A fitted model's guesses (not calculations)

trigonal RbHfVBr6 (rubidium hafnium vanadium bromide) (P312) by ML-r²SCAN+U+rVV10 => electron mass (in the ab plane) 8.4 m_e
rhombohedral CdCrTi(AsO4)3 (R3c) by ML-r²SCAN+U => electron mass (in the ab plane) 8.3 m_e
CaMg2(WO4)3 (P-6m2) by ML-DFT-r2SCAN => electron mass (in the ab plane) 2.59 m_e
tetragonal Y2Cu2O2TeSe (P4mm) by ML-DFT-r2SCAN => electron mass (in the ab plane) 0.37 m_e
hexagonal YbZnS2 (ytterbium zinc sulfide) (P63/mmc) by ML-r²SCAN+U => electron mass (in the ab plane) 0.39 m_e
tetragonal Ag2BeSiTe4 (I-42m) by ML-r²SCAN+rVV10 => electron mass (in the ab plane) 0.276 m_e
tetragonal TlHgCu2F8 (thallium mercury copper fluoride) (I422) by ML-DFT-r2SCAN => electron mass (in the ab plane) 5.3 m_e
C6H16BrN (P31c) by ML-r²SCAN+rVV10 => electron mass (in the ab plane) 0.79 m_e
tetragonal NaCr2BiO8 (sodium chromium bismuth oxide) (I-4m2) by ML-DFT-r2SCAN => electron mass (in the ab plane) 1.97 m_e
Na2Sn(OH)6 (P-3) by ML-r²SCAN+rVV10 => electron mass (in the ab plane) 0.44 m_e
tetragonal Sr5Sb2OTe (P4/mmm) by ML-r²SCAN+rVV10 => electron mass (in the ab plane) 0.240 m_e
trigonal Sr3V8Sb2Ir3O32 (P-3) by ML-DFT-r2SCAN => electron mass (in the ab plane) 10.9 m_e
tetragonal Mg2PaUO8 (magnesium protactinium uranium oxide) (I-4m2) by ML-r²SCAN+U => electron mass (in the ab plane) 20.7 m_e
tetragonal K4CeLa3S8 (potassium cerium lanthanum sulfide) (I-4m2) by ML-r²SCAN+rVV10 => electron mass (in the ab plane) 3.7 m_e
HgAs2 (I4122) by ML-r²SCAN+rVV10 => electron mass (in the ab plane) 0.222 m_e
CMo2Se2S4 (P-6m2) by ML-r²SCAN+rVV10 => electron mass (in the ab plane) 0.49 m_e
tetragonal Al4C2SeO (I-4) by ML-DFT-r2SCAN => electron mass (in the ab plane) 0.33 m_e
rhombohedral Ba4Nb2WO12 (barium niobium tungsten oxide) (R-3m) by ML-DFT-r2SCAN => electron mass (in the ab plane) 0.94 m_e
AgCoNiF6 (P312) by ML-r²SCAN+U => electron mass (in the ab plane) 12.1 m_e
rhombohedral YCu3F6 (yttrium copper fluoride) (R-3c) by ML-DFT-r2SCAN => electron mass (in the ab plane) 0.68 m_e
tetragonal Rb2NaPdF6 (rubidium sodium palladium fluoride) (I4/mmm) by ML-DFT-r2SCAN => electron mass (in the ab plane) 4.1 m_e
rhombohedral CeAgSeS (R-3m) by ML-r²SCAN+rVV10 => electron mass (in the ab plane) 3.9 m_e
Fr2OsCl4F2 (I4/mmm) by ML-r²SCAN+rVV10 => electron mass (in the ab plane) 33 m_e
RbCaV3O9 (P-6c2) by ML-DFT-r2SCAN => electron mass (in the ab plane) 9.8 m_e
tetragonal AgMg2GaSe4 (silver magnesium gallium selenide) (I-42m) by ML-DFT-r2SCAN => electron mass (in the ab plane) 0.187 m_e
rhombohedral Ra4PtS6 (radium platinum sulfide) (R-3c) by ML-DFT-r2SCAN => electron mass (in the ab plane) 2.45 m_e
Ca2GaO3Br (P4/nmm) by ML-r²SCAN+U+rVV10 => electron mass (in the ab plane) 0.36 m_e
tetragonal Ga2S5 (gallium sulfide) (I4/m) by ML-r²SCAN+rVV10 => electron mass (in the ab plane) 0.41 m_e
LiFe2BS4 (I-4) by ML-DFT-r2SCAN => electron mass (in the ab plane) 3.0 m_e
tetragonal gadolinium oxyselenide (I4/mmm) by ML-DFT-r2SCAN => electron mass (in the ab plane) 1.81 m_e
CdGe2I6 (P-31m) by ML-r²SCAN+rVV10 => electron mass (in the ab plane) 0.33 m_e
rhombohedral zirconium nitride fluoride (R-3m) by ML-DFT-r2SCAN => electron mass (in the ab plane) 0.79 m_e